Estimated by a model fitted to DFT

- monoclinic hafnia (space group P2₁/c), complex of a vanadium interstitial and hafnium-site beryllium: ML-predicted DFT-HSE06 (remark: shallow levels aren't counted) ε(1+/3+) − E_v 0.64 eV
- rutile titanium dioxide, complex of a carbon interstitial and oxygen-site fluorine: estimated DFT-HSE06 (remark: shallow levels aren't counted) ε(1+/2+) − E_v 2.59 eV
- α-quartz silica, complex of a potassium interstitial and silicon on the oxygen site: estimated DFT-HSE06 (remark: shallow levels aren't counted) ε(1+/2+) − E_v 1.98 eV
- β-gallium(III) oxide, complex of a nitrogen interstitial and gallium-site indium: estimated DFT-HSE06 (remark: shallow levels aren't counted) ε(1−/0) − E_v 2.76 eV
- h-boron nitride, complex of an iron interstitial and nitrogen-site oxygen: ML-estimated DFT-HSE06 (remark: shallow levels aren't counted) ε(1+/2+) − E_v 1.45 eV
- cubic diamond (carbon), complex of a sodium interstitial and silver at a substitutional site: surrogate DFT-HSE06 (remark: shallow levels aren't counted) ε(1−/0) − E_v 2.35 eV
- zinc-blende InP (space group F-43m), C on In's site next to P on In's site: estimated DFT-HSE06 (remark: shallow levels aren't counted) ε(1+/2+) − E_v 0.58 eV
- zinc-blende SiGe (space group F-43m), Br on Ge's site next to interstitial H, an ordered alloy: estimated DFT-HSE06 (remark: shallow levels aren't counted) ε(0/1+) − E_v 0.76 eV